Approximate values from a learned model for real and hypothetical materials:

Calculations on a neutral Y vacancy in Y8CoNi3Pt in R3m (Y-rich) with ML-r2SCAN yield an unrelaxed E_form of 2.55 eV.

With ML-r2SCAN, we obtain for a V_Cu⁰ center in Ta₆Cu₇ in #166 (Cu-rich limit) an unrelaxed E_form of 2.00 eV.

With ML-r2SCAN, we obtain for a V_Au⁰ center in CuAuSb₃ in #188 (Au-rich limit) an unrelaxed E_form of 0.72 eV.

With ML-r2SCAN, we obtain for a V_Au⁰ center in BaAu₂As₂ in #139 (Au-rich limit) an unrelaxed E_form of 0.59 eV.

With ML-r2SCAN, we obtain for a V_Sr⁰ center in Sr₂Mg₁₂Y₇ in #174 (Sr-rich limit) an unrelaxed E_form of 1.90 eV.

With ML-r2SCAN, we obtain for a V_Te⁰ center in Sr₄Mn₆O₁₂Te in #217 (Te-rich limit) an unrelaxed E_form of 3.75 eV.

Calculations on a neutral B vacancy in Zr2CrB2 in P4/mbm (B-rich) with ML-r2SCAN yield an unrelaxed E_form of 2.95 eV.

Calculations on a V_Si⁰ center in Sr₃Ir₄Si₄ in #217 (Si-rich limit) with ML-r2SCAN yield an unrelaxed E_form of 3.85 eV.

With ML-r2SCAN, we obtain for a neutral Al vacancy in Ga2AlB3 in P63/mmc (Al-rich) an unrelaxed E_form of 1.01 eV.

With ML-r2SCAN, we obtain for a V_Si⁰ center in ScAlIrSi₂ in #119 (Si-rich limit) an unrelaxed E_form of 2.04 eV.

Calculations on a V_Cu⁰ center in CuTaSe₃ in #63 (Cu-rich limit) with ML-r2SCAN yield an unrelaxed E_form of 0.62 eV.

Calculations on a V_Te⁰ center in Ca₂CuTeO₆ in #87 (Te-rich limit) with ML-r2SCAN yield an unrelaxed E_form of 13.0 eV.